| compound | space group | case | theory | result |
|---|---|---|---|---|
| cubic nickel rhodite | - | - | ML-r²SCAN | electron effective mass including polaronic renormalisation 0.95 mₑ |
| SrYGe2 | Cmcm, orthorhombic | - | ML-r²SCAN | cohesive energy per atom 4.15 eV per atom |
| Mn2Fe2Rh5Hg3 | I-4m2, tetragonal | - | ML-r²SCAN | μ0M 0.915 T |
| ZnSn3Se4 | R-3m, rhombohedral | - | ML-r2SCAN+rVV10 | ε″ (interband, 0.75 eV) 6.3 |
| InTe(110) (Fm-3m) deposited on InAs(100) (F-43m) | - | - | ML-r2SCAN+rVV10 | dipole potential step across the interface -0.14 eV |
| Y9Te5C7 | P-4m2, tetragonal | - | ML-r²SCAN | average sound speed v_avg 3.17 km/s |
| BaCa2Pd | Cmcm, orthorhombic | - | ML-r²SCAN | R at λ = 650 nm 63.0 % |
| Cs6KSrFe2SbO8 | P63/mmc, hexagonal | - | ML-r²SCAN | D_calc 4.49 g cm⁻³ |
| Ag8P2Bi | C2/m, monoclinic | - | ML-r²SCAN | hyperbolic bandwidth 0.000 eV |
| Tl2Si2O7 | C2/m, monoclinic | T = 300 K | ML-r²SCAN | κL along c 4.1 W m⁻¹ K⁻¹ |
| Sr3WO6 (tristrontium tungstate) | R-3, rhombohedral | - | ML-r2SCAN shifted to the HSE06 gap | α at 589 nm (direct transitions only) 0.0 per μm |
| NaBMgTeO6 | P21/m, monoclinic | - | ML-r2SCAN with spin–orbit coupling | VB spin-splitting coefficient α 0.0000 eV Å |
| PdSb2(111) (Pa-3) deposited on MoSe2(0001) (P63/mmc) | - | - | ML-r2SCAN+rVV10 | d_min (film–substrate) 2.85 Å |
| SWO3 | P21/c, monoclinic | T = 300 K | ML-r2SCAN+U | CV 2.11 MJ/(m³ K) |
| La2MnIrO6 | P21/c | at 300 K | ML-r2SCAN+U | lattice component of thermal conductivity (κl) 3.58 W m⁻¹ K⁻¹ |
| Sc4Mo3W3O24 | Cmme, orthorhombic | - | ML-r²SCAN | wavenumber of the highest-lying longitudinal polar phonon 1056 1/cm |